Estimated by a model fitted to DFT

ML-predicted r²SCAN+rVV10 predicts that Pnma ZrGe(010) on I-42d CuInSe2(101) (remark: this method failed a lab check: work of separation) has a work of separation of 1.6 J/m².
ML-predicted r²SCAN+rVV10 predicts that a LiI(110) [Fm-3m]/PtP2(110) [Pa-3] stack has a work of separation of 0.7 J/m².
ML-predicted r²SCAN+rVV10 gives a ZrTe(10-11) [P-6m2]/La2BiO2(103) [I4/mmm] stack a work of separation of 1.6 J/m².
ML-predicted r²SCAN+rVV10 predicts that a TmAu(110) [Pm-3m]/V2O5(001) [P21/m] stack (remark: this method failed a lab check: work of separation) has a work of separation of 2.9 J/m².
ML-predicted r²SCAN+rVV10 predicts that a PtSi(011) [Pnma]/Hf2S(10-10) [P63/mmc] stack has a work of separation of 2.6 J/m².
ML-predicted r²SCAN+rVV10 predicts that a Cu2CdSiTe4(001) [I-42m]/ZnAl2Te4(100) [I-4] stack has a work of separation of 0.3 J/m².
ML-predicted r²SCAN+rVV10 gives Fe(110) on O-ended PtCoO2(01−11) (delafossite structure) (remark: this method has passed no lab check, and failed one on pairs that react) a work of separation of 3.2 J/m².
ML-predicted r²SCAN+rVV10 gives an AgLaOS(102) [P4/nmm]/CuI(110) [F-43m] stack a work of separation of 0.6 J/m².
ML-predicted r²SCAN+rVV10 predicts that Fd-3m Mg2GeO4(110) on Pnma YScO3(001) has a work of separation of 2.8 J/m².
ML-predicted r²SCAN+rVV10 gives a PdAs2(111) [Pa-3]/Ca2PI(0001) [R-3m] stack (remark: this method failed a lab check: work of separation) a work of separation of 0.6 J/m².
ML-predicted r²SCAN+rVV10 gives a Ca3SnO(100) [Pm-3m]/Sr4P2O(001) [I4/mmm] stack a work of separation of 0.8 J/m².
ML-predicted r²SCAN+rVV10 predicts that I4/mmm Gd2BiO2(001) on I41/amd TaBO4(110) (remark: this method failed a lab check: work of separation) has a work of separation of 2.4 J/m².
ML-predicted r²SCAN+rVV10 gives a HfIr3(110) [Pm-3m]/Pd2B(010) [Pnnm] stack a work of separation of 3.9 J/m².
ML-predicted r²SCAN+rVV10 gives an YIr2(100) [Fd-3m]/Nb3Ge(111) [Pm-3n] stack a work of separation of 4.3 J/m².
ML-predicted r²SCAN+rVV10 gives a Pt(100) [Fm-3m]/TiS3(001) [P21/m] stack (remark: this method failed a lab check: work of separation) a work of separation of 1.5 J/m².
ML-predicted r²SCAN+rVV10 predicts that a Ti2O3(01-12) [R-3c]/LaRh2(110) [Fd-3m] stack has a work of separation of 2.2 J/m².
ML-predicted r²SCAN+rVV10 gives P63/mmc Ti2AlN(0001) on R-3m Al4C3(0001) (remark: this method failed a lab check: work of separation) a work of separation of 2.5 J/m².
ML-predicted r²SCAN+rVV10 predicts that Fd-3m LaMg2(100) on F-43m TiPtGe(100) (remark: this method failed a lab check: work of separation) has a work of separation of 2.8 J/m².
ML-predicted r²SCAN+rVV10 gives an Y2C(10-14) [R-3m]/PdGa(110) [P213] stack a work of separation of 2.5 J/m².
ML-predicted r²SCAN+rVV10 gives a VTc(111) [Pm-3m]/Nb3Au(100) [Pm-3n] stack a work of separation of 5.1 J/m².
ML-predicted r²SCAN+rVV10 predicts that Pnma Pt2Ge3(100) on P63/mmc Cd(0001) has a work of separation of 1.9 J/m².
ML-predicted r²SCAN+rVV10 predicts that a Ta2N(0001) [P-31m]/SrMg(111) [Pm-3m] stack has a work of separation of 2.7 J/m².
ML-predicted r²SCAN+rVV10 predicts that P63/mmc Ru(10-10) on P42/mnm IrO2(100) has a work of separation of 3.5 J/m².
ML-predicted r²SCAN+rVV10 predicts that a Sr2Ru3O10(10-1) [C2/m]/Sr2TiO4(001) [I4/mmm] stack (remark: this method failed a lab check: work of separation) has a work of separation of 0.9 J/m².